* amorphous Al54Si46 oxynitride with 23% N: ML-r2SCAN with HSE06's shift (remark: a learned potential made the glass; this method failed a lab check) real part of the refractive index at 633 nm 1.706
* amorphous La64Hf33Ta3 oxide: ML-r2SCAN with HSE06's shift (remark: a learned potential made the glass; this method failed a lab check) real part of the refractive index at 633 nm 2.068
* amorphous La0.78Hf0.15W0.07OxNy (N/(N+O) = 0.39): ML-r2SCAN with HSE06's shift (remark: a learned potential made the glass; this method failed a lab check) real part of the refractive index at 633 nm 2.356
* amorphous B66Li20Si14 oxide: ML-r2SCAN with HSE06's shift (remark: a learned potential made the glass; this method failed a lab check) real part of the refractive index at 633 nm 1.499
* amorphous Nb0.64Al0.25La0.11O2.14: ML-r2SCAN with HSE06's shift (remark: a learned potential made the glass; this method failed a lab check) real part of the refractive index at 633 nm 2.047
* amorphous Te86In7Zr7 oxide: ML-r2SCAN with HSE06's shift (remark: a learned potential made the glass; this method failed a lab check) real part of the refractive index at 633 nm 2.155
* amorphous W70Al30 oxynitride with 70% N: ML-r2SCAN with HSE06's shift (remark: a learned potential made the glass; this method failed a lab check) real part of the refractive index at 633 nm 2.446
* a-Nb11.2Si10.5Zr6.9Ba4.3O67.1: ML-r2SCAN with HSE06's shift (remark: a learned potential made the glass; this method failed a lab check) real part of the refractive index at 633 nm 1.893
* amorphous Si0.42K0.36Na0.18Hf0.04O1.19: ML-r2SCAN with HSE06's shift (remark: a learned potential made the glass; this method failed a lab check) real part of the refractive index at 633 nm 1.531
* amorphous Ba0.85Hf0.12Al0.03O1.135: ML-r2SCAN with HSE06's shift (remark: a learned potential made the glass; this method failed a lab check) real part of the refractive index at 633 nm 1.965
* amorphous W40Hf36Te24 oxide: ML-r2SCAN with HSE06's shift (remark: a learned potential made the glass; this method failed a lab check) real part of the refractive index at 633 nm 1.985
* amorphous Al0.77Sc0.15Ge0.08OxNy (N/(N+O) = 0.38): ML-r2SCAN with HSE06's shift (remark: a learned potential made the glass; this method failed a lab check) real part of the refractive index at 633 nm 1.932